Task: estimate the ML-r²SCAN+rVV10 result for the ScIn3P4(11-20) surface [P6_3mc].
Answer: surface energy σ 0.78 J/m^2

Q: What does ML-DFT-r2SCAN give for the Np(P2N6)2(101) surface [I4_1/a]?
A: The surface energy σ is 0.89 J/m^2.

Q: What does ML-r²SCAN+rVV10 give for the Sn4Rh3(10-17) surface [R-3m]?
A: The surface energy σ is 1.21 J/m^2.

Q: What does ML-r²SCAN+rVV10 give for the AuSn2Bi(130) surface [Cmcm]?
A: The surface energy σ is 0.56 J/m^2.

Task: estimate the ML-DFT-r2SCAN result for the (110) surface of ScZr2Bi [I-4].
Answer: surface energy σ 1.11 J/m^2

Q: What does ML-DFT-PBEsol give for the Ni2IrPt2(0001) surface [P6_3/mmc]?
A: The surface energy σ is 1.46 J/m^2.

Task: estimate the ML-r²SCAN+rVV10 result for the (100) surface of Sc5Nb2HgP2Se6 [I4/m].
Answer: surface energy σ 0.74 J/m^2

Task: estimate the ML-DFT-r2SCAN result for the YFe2Co(0001) surface [R-3m].
Answer: surface energy σ 1.78 J/m^2